Values estimated by a neural network for materials that may not exist.

A neutral Al monovacancy in Al3Na4Ge3O12Br sodalite (Al-rich conditions) was studied in ML-DFT (r2SCAN), where its formation enthalpy equals 13.80 eV.
A neutral O monovacancy in Fe9Ca2O13 in C2/m (O-rich conditions) was studied in ML-DFT (r2SCAN), where its formation enthalpy equals 3.92 eV.
Within ML-r²SCAN+U, a neutral O vacancy in Ba2TcNi8O18 in Cmc21 (O-rich) is found to have a formation enthalpy of 0.88 eV.
Within ML-DFT (r2SCAN), a neutral O monovacancy in Ti4Cu3YO12 in Im-3 (O-rich conditions) is found to have a formation enthalpy of 4.11 eV.
A neutral B monovacancy in BeFeB2 in Amm2 (B-rich conditions) was studied in ML-DFT (r2SCAN), where its formation enthalpy equals 0.69 eV.
Within ML-DFT (r2SCAN), a neutral Pt monovacancy in PtScP in P-6m2 (Pt-rich conditions) is found to have a formation enthalpy of 1.63 eV.
A neutral Si vacancy in Fe2In3Si3 in P21/c (Si-rich) was studied in ML-DFT (r2SCAN), where its formation enthalpy equals 0.77 eV.
A neutral Ti monovacancy in Pt4Ti3 in R-3 (Ti-rich conditions) was studied in ML-DFT (r2SCAN), where its formation enthalpy equals 2.61 eV.